Estimates for ideal, clean interfaces

1. P-3m1 Mg3Sb2(0001) on R-3m Ba2NF(10-14): ML-estimated r²SCAN+rVV10 work of interfacial separation 1.25 J/m²
2. Ce(001) on Ti-ended Ti2GaC(0001) (211 MAX structure): ML-estimated r²SCAN+rVV10 (remark: this method has passed no lab check, and failed one on pairs that react) work of separation (WoS) 2.97 J/m²
3. silicon carbide (110) [F-43m] grown on rhombohedral neodymium aluminate (11-20): ML-estimated r²SCAN+rVV10 work of interfacial separation 3.01 J/m²
4. β′-TaRu (101) grown on cubic magnesium germanide (110): ML-estimated r²SCAN+rVV10 (remark: this method failed a lab check: work of separation) work of interfacial separation 3 J/m²
5. tetragonal niobium phosphide (001) grown on cubic manganese selenide (100): ML-estimated r²SCAN+rVV10 (remark: this method failed a lab check: work of separation) work of interfacial separation 2.24 J/m²
6. tetragonal tungsten monoboride (001) grown on rhombohedral thallium antimony telluride (11-20): ML-estimated r²SCAN+rVV10 (remark: this method failed a lab check: work of separation) work of interfacial separation 1.25 J/m²
7. rhombohedral PdCoO2 (0001) grown on monoclinic scandium tantalate (110): ML-estimated r²SCAN+rVV10 (remark: this method failed a lab check: work of separation) work of interfacial separation 1.82 J/m²
8. P21/m Ta2Se3(10-1) on P4/nmm BaHBr(001): ML-estimated r²SCAN+rVV10 (remark: this method failed a lab check: work of separation) work of interfacial separation 0.3 J/m²
9. hcp thallium (0001) grown on cubic barium zirconate (100): ML-estimated r²SCAN+rVV10 (remark: this method failed a lab check: work of separation) work of interfacial separation 0.61 J/m²
10. cubic FeCo (110) grown on cubic iridium (100): ML-estimated r²SCAN+rVV10 work of interfacial separation 5.41 J/m²
11. hexagonal tungsten diboride (0001) grown on fcc cobalt (111): ML-estimated r²SCAN+rVV10 work of interfacial separation 5.4 J/m²
12. cubic copper(I) iodide (100) grown on cubic cadmium selenide (100): ML-estimated r²SCAN+rVV10 work of interfacial separation 0.72 J/m²
13. Fm-3m Pd(100) on Fm-3m Al(110): ML-estimated r²SCAN+rVV10 work of interfacial separation 4.94 J/m²
14. I4/mmm SnF4(001) on R-3m NaLuS2(10-14): ML-estimated r²SCAN+rVV10 work of interfacial separation 0.65 J/m²
15. AuCu3-type TmIn3 (110) grown on body-centered tetragonal indium (001): ML-estimated r²SCAN+rVV10 work of interfacial separation 1.42 J/m²
16. L21 Co2FeAl (100) grown on cubic indium phosphide (110): ML-estimated r²SCAN+rVV10 (remark: this method failed a lab check: work of separation) work of interfacial separation 2.76 J/m²
17. tetragonal Ba2ZrO4 (001) grown on cubic titanium cobalt antimonide (110): ML-estimated r²SCAN+rVV10 work of interfacial separation 0.84 J/m²
18. cubic gallium antimonide (110) grown on cubic tin telluride (110): ML-estimated r²SCAN+rVV10 work of interfacial separation 0.77 J/m²
19. hexagonal chromium aluminum carbide (10-10) grown on tetragonal copper gallium diselenide (101): ML-estimated r²SCAN+rVV10 (remark: this method failed a lab check: work of separation) work of interfacial separation 1.35 J/m²
20. tetragonal Hf5Te4 (110) grown on orthorhombic rubidium tetrachlorozincate (010): ML-estimated r²SCAN+rVV10 (remark: this method failed a lab check: work of separation) work of interfacial separation 0.45 J/m²
21. triclinic HZO (101) [baddeleyite (-101)] grown on cubic strontium oxide (100): ML-estimated r²SCAN+rVV10 work of interfacial separation 1 J/m²
22. hexagonal Ti2InN (0001) grown on orthorhombic Pd2B (110): ML-estimated r²SCAN+rVV10 work of interfacial separation 4.06 J/m²
23. P63/mmc YSF(0001) on Imma Ca3GeO(110): ML-estimated r²SCAN+rVV10 work of interfacial separation 1.61 J/m²
24. Cmce Ga(001) on Fm-3m CeO2(111): ML-estimated r²SCAN+rVV10 (remark: this method failed a lab check: work of separation) work of interfacial separation 1.1 J/m²